According to ML-r²SCAN, YbCo₅P₃ (011) [Pnma] has a specific surface energy of 1.9 J m-2.
According to ML-r²SCAN, Mn₂CoZn (100) [P4/nmm] has a specific surface energy of 1.9 J m-2.
At the ML-r²SCAN+rVV10 level, Ba₂Cd₂As₂S [R3̄m] (temperature: 300) shows a directionally averaged lattice thermal conductivity κl at 300 K for a monoisotopic composition (Peierls–Boltzmann equation, r2SCAN) of 3.0 W/(m·K).
At the ML-r²SCAN level, Ca₆GeO₈ [Fm3̄m] shows an effective mass of holes of 2.3 mₑ.